Properties predicted by machine learning for real and hypothetical materials (not calculations).

ML-r2SCAN gives AgAlSi2O6 (space group No. 15) an electronic permittivity of 2.76.

ML-r2SCAN gives Ga2GeSe4 (space group No. 66) an electronic permittivity by r2SCAN of 10.3.

ML-PBEsol+U predicts that h-ytterbium manganite has an electronic permittivity of 6.11.

ML-HSE06 gives Co(AsF3)2(AsF6)2 (space group P21/c) an electronic permittivity of 2.10.

ML-r2SCAN gives La3BiO6 (space group No. 148) an electronic permittivity by r2SCAN of 4.51.

ML-r2SCAN+U and HSE06 gives CaCuTe4P4O16 (space group Pmc21) an electronic permittivity of 3.33.

ML-HSE06 predicts that Cu2GeTeO6 (space group No. 5) has an electronic permittivity of 4.09.

ML-HSE06 predicts that Ta2Ru3Si2 (space group No. 160) has an electronic permittivity of 20.8.

ML-r2SCAN gives Mg3TiCr4O17 (space group No. 2) an electronic permittivity by r2SCAN of 3.77.

ML-HSE06 gives HfNbVO6 (space group No. 102) an electronic permittivity of 5.00.

ML-HSE06 predicts that Cs2BaP2O6 (space group No. 166) has an electronic permittivity of 2.73.

ML-r2SCAN predicts that LuBi2As3O12 (space group P-1) has an electronic permittivity of 4.05.

ML-HSE06 gives C13H12O6 (space group No. 4) an electronic permittivity of 2.67.

ML-HSE06 predicts that La7TcHgSb2Se2Cl14 (space group No. 12) has an electronic permittivity of 5.21.

ML-r2SCAN predicts that Ba7Pd(AlO3)6 (space group No. 148) has an electronic permittivity of 3.61.

ML-r2SCANh predicts that K2PtO2 (space group No. 71) has an electronic permittivity of 3.75.

ML-HSE06 gives PrMoO4 (space group C2/c) an electronic permittivity of 4.65.

ML-r2SCANh gives Mg4Si7O18 (space group Cccm) an electronic permittivity of 2.23.

ML-HSE06 predicts that CsPtS3 (space group No. 14) has an electronic permittivity of 5.33.

ML-HSE06 predicts that LuMoN3 (space group No. 15) has an electronic permittivity of 6.78.

ML-HSE06 predicts that Ni19FeO20 (space group No. 2) has an electronic permittivity of 5.11.

ML-r2SCAN gives MgCd2BeS4 (space group No. 82) an electronic permittivity by r2SCAN of 4.95.

ML-r2SCAN predicts that Tm2C4O11 (space group C2/c) has an electronic permittivity of 2.99.

ML-r2SCANh predicts that K3LiP2O7 (space group No. 20) has an electronic permittivity of 2.27.